Machine-learning estimates for real and hypothetical materials (not calculations)

CuMg4Pt4 (I4/mmm)
functional: ML-r2SCAN
Debye temp.: 289 K

rhombohedral Al9 Au3 Y2 (R32)
functional: ML-r2SCAN
product of resistivity and electron mean free path along the least favourable axis: 64 ×10⁻¹⁶ Ω m²

orthorhombic Au1 B8 F8 (Pmmn)
functional: ML-r2SCAN
total magnetic moment per atom: 0.00 μB per atom

orthorhombic Al5 Cu1 Sc6 (Cmmm)
functional: ML-r2SCAN
imaginary part of the interband dielectric function at 3 eV: 13

triclinic C₄H₁₄F₂Na₂O₁₀P₂U₂ (P1̄)
functional: ML-r²SCAN+rVV10
specific isochoric heat capacity cv at T = 298 K: 0.54 J/g·K

Sr6ZnRu2O12 (C2/m)
functional: ML-r²SCAN + SOC
r2SCAN band gap with spin-orbit coupling: 1.3 eV

tetragonal Au1 Sb2 Sr4 (I4̄2d)
functional: ML-r2SCAN
atomization energy per atom: 3.3 eV atom⁻¹

PbMoF6 (P-1)
functional: ML-r²SCAN+rVV10
energy gain of the FM state over the most stable alternative spin configuration: -1 meV per magnetic atom

monoclinic F7 In3 Te1 (Cm)
functional: ML-r²SCAN + SOC
spin-splitting energy ΔE (VB): 8.4 meV

monoclinic B1 Cu1 Mn1 Se3 (Cm), at 300 K
functional: ML-r2SCAN
κph: 4 W/(m K)

tetragonal Ge1 Ni12 Sb3 (P4/mmm)
functional: ML-r2SCAN
percentage of solar radiation absorbed by an opaque slab: 39 %

rhombohedral Co32 Hf3 Th12 Zr1 (R3m)
functional: ML-r2SCAN
stiffness coefficient c12: 107 GPa

Mg4CoAl3 (P4/mmm)
functional: ML-r2SCAN
B: 61 GPa

rhombohedral Cu5 Ga3 Ir4 Si1 Zr1 (R3̄m)
functional: ML-r2SCAN
real relative permittivity (n² − k²) at 633 nm: -1

rhombohedral B2 Ca2 Cd1 O6 (R3m), at 300 K
functional: ML-r2SCAN
heat capacity at constant volume (Cv): 2.4 MJ/(m³ K)

monoclinic Cu1 Dy2 Ni1 O11 V5 (C2)
functional: ML-r²SCAN+U and HSE06
integrated IR intensity (strongest peak): 2222 km/mol

AgCu2F8 (P21/c)
functional: ML-r²SCAN shifted to the HSE06 gap
birefringence Δn at 589 nm: 0.6

orthorhombic Cu5 Fe1 Ni4 Pd6 (Cmmm)
functional: ML-r2SCAN
stiffness coefficient c12: 158 GPa

tetragonal Mo1 Te2 Zr2 (I4/mmm)
functional: ML-r2SCAN
spin polarization at EF: 4 %

triclinic C₃H₁₄FTc₂InSe₂O₇ (P1̄)
functional: ML-r²SCAN+rVV10
predicted direct band gap deformation potential ∂Eg,dir/∂ln V: 0.4 eV

melt-quenched amorphous 91.3SiO₂-8.7Nb₂O₅ (mol%)
functional: ML-r²SCAN+rVV10
remark: a learned potential made the glass
mean cationic coordination number ⟨CN⟩: 4.2

hexagonal N2 S1 Sc4 Sn1 (P6̄m2)
functional: ML-r2SCAN
E_coh (SOC): 5.7 eV atom⁻¹

Cu2AsO2N (Cmc21)
functional: ML-r2SCAN
mean longitudinal optical phonon energy: 47 meV

tetragonal Pt1 Ru1 Si2 Ta2 (I4̄2d)
functional: ML-r2SCAN
maximum effective transverse piezoelectric stress constant of a clamped thin film: 0.4 C m⁻²